These calculated values have been blurred a little, so none is exact

rhombohedral LaAlO3, Si on the Al sublattice immediately neighbouring the Ca-on-La substitution by approximate HSE06 => reaction energy gain for Ca_La(-1) + Si_Al(+1) → Ca_La–Si_Al(0) 0.08 eV
bulk hexagonal BN, interstitially diffusing Ru [+2] by approximate r2SCAN => migration barrier (within the (0 0 1) plane) 2.13 eV
4H-SiC, one N atom in an interstitial position as a nearest neighbour of As occupying one Si site by approximate HSE06 (remark: N_i can rearrange into a lower defect) => complex binding energy for total charge +1 0.54 eV
monoclinic HfO2, complex of N on the O site and Si at a Hf site by approximate HSE06 => binding energy (positive if they attract) (N_O(+2) + Si_Hf(0) → N_O–Si_Hf(+2)) 2.12 eV